A fitted model's guesses for possibly hypothetical materials (not calculations).

[ML-r2SCAN+rVV10] Ba6MgAg2CO2 (space group P3m1): lowest-energy plasmon = 7 eV